Learned estimates of DFT results:

Mg5In5AgTe3O10 (P21) | ML-r2SCAN+rVV10 and r2SCAN | maximum shear piezoelectric coefficient d: 12 pC/N
Se4H8Br2CdO4Ba2 (P-1) | ML-r2SCAN+rVV10 | shear-wave speed c_s: 1.6 km/s